Machine-learning estimates, not calculations

wurtzite AlN [P63mc], nitrogen replacing an aluminum atom beside beryllium on the aluminum site
functional: surrogate HSE06
Fermi-level-dependent binding energy at mid-gap: 0.47 eV

polar orthorhombic HfO2, As on Hf's site next to a vacancy of O
functional: ML-estimated HSE06
binding energy with pair and constituents neutral: 2.24 eV

3C-GaP, N at a P site next to a Na_Ga substitution
functional: ML-HSE06
binding energy of the -1 complex: 0.9 eV

α-Al2O3, single S atom replacing O immediately neighbouring an extra N atom between lattice sites
functional: ML-predicted HSE06
reaction energy gain for S_O(+2) + N_i(+1) → S_O–N_i(+3): 1.11 eV

rhombohedral perovskite LaAlO3, Fe-on-La substitution paired with Mg on the La sublattice at nearest-neighbour distance
functional: estimated HSE06
binding energy of the complex formed via Fe_La(-3) + Mg_La(-1) → Fe_La–Mg_La(-4): -0.12 eV

molybdenite (MoS2) [P63/mmc], silicon on the molybdenum site next to a molybdenum vacancy
functional: ML-HSE06
association energy for Si_Mo(0) + v_Mo(0) → Si_Mo–v_Mo(0): 1.18 eV

InGaZnO4 [P2/m], nearest-neighbour configuration of the Hf_Zn substitutional defect and substitutional Hf on the Zn site, an ordered alloy
functional: ML-predicted HSE06
binding energy (positive if they attract) (Hf_Zn(+2) + Hf_Zn(+2) → Hf_Zn–Hf_Zn(+4)): -0.91 eV

wurtzite ZnO, Ga replacing a Zn atom beside a C_Zn substitution
functional: surrogate HSE06
binding energy (positive if they attract) (Fermi level at the valence band's top): -0.65 eV

diamond, one Si atom in place of a host C atom and the C_i defect side by side
functional: surrogate HSE06
binding energy evaluated at the valence band's top: 1.29 eV

3C-SiC [F-43m], complex of Sb substituting for Si and the Mn_i defect at nearest-neighbour separation
functional: estimated HSE06
binding energy (positive if they attract) (between neutral defects): 0.1 eV

fluorite CaF2, Ga on the Ca sublattice directly beside P at a site normally held by Ca
functional: ML-estimated HSE06
neutral-state association energy: 2.46 eV

bixbyite In2O3 [Ia-3], Ti_In substitution paired with a copper interstitial
functional: surrogate HSE06
fixed-charge binding energy for Ti_In(+1) + Cu_i(+2) → Ti_In–Cu_i(+3): -0.48 eV

h-BN, missing nitrogen atom beside fluorine replacing a nitrogen atom
functional: surrogate HSE06
complex binding energy for total charge +1: 1.29 eV

low quartz (SiO2), Si vacancy beside As at an O site
functional: ML-estimated HSE06
binding energy of the pair in charge state +1: 8.79 eV

β-Si3N4, C substituting for N paired with a single C atom replacing N at nearest-neighbour distance
functional: ML-predicted HSE06
energy released by the reaction C_N(0) + C_N(+1) → C_N–C_N(+1): 0.71 eV

zinc-blende GaAs, Ni_Ga substitutional defect in the first coordination shell of one Ga atom in place of a host As atom
functional: estimated HSE06
binding energy (positive if they attract) (Ga_As(+1) + Ni_Ga(0) → Ga_As–Ni_Ga(+1)): 0.97 eV